Within ML-r2SCAN+rVV10, the point defect V_F[0] in tetragonal BaLaS2F [P4/nmm] (F-rich conditions) is found to have a net moment change of 0.86 μ_B.
A neutral Cd vacancy in HfCd7Cu16Ge7Te31 [Pna21] (Cd-rich) was studied in ML-r2SCAN+rVV10, where its net moment change equals 0.00 μ_B.
The point defect V_Sn[0] in orthorhombic SnO [Pnma] (Sn-rich conditions) was studied in ML-r2SCAN+rVV10, where its net moment change equals 0.00 μ_B.
Within ML-r2SCAN+rVV10, the point defect V_Sn[0] in orthorhombic GeSnSe [Pnna] (Sn-rich conditions) is found to have a net moment change of 0.00 μ_B.
Within ML-r2SCAN meta-GGA, the point defect V_Ga[0] in monoclinic Ti4GaSn [C2/m] (Ga-rich conditions) is found to have a net moment change of 0.02 μ_B.
Within ML-r2SCAN meta-GGA, the point defect V_F[0] in tetragonal K(IF5)2(HF2) [I4/mcm] (F-rich conditions) is found to have a net moment change of 1.05 μ_B.
Within ML-r2SCAN meta-GGA, the point defect V_Ge[0] in Ti3GeC2 MAX phase (Ge-rich conditions) is found to have a net moment change of 0.00 μ_B.
The point defect v_La[0] in hexagonal LaV2BiSe4O2 [P6_3mc] (La-rich conditions) was studied in ML-r2SCAN meta-GGA, where its net moment change equals -1.76 μ_B.